gamma-Mg2GeO4, aluminum incorporated on the germanium sublattice; ML-r2SCAN with HSE06 band edges (remark: further charges may be stable); ε(-1/0) − E_v 1.80 eV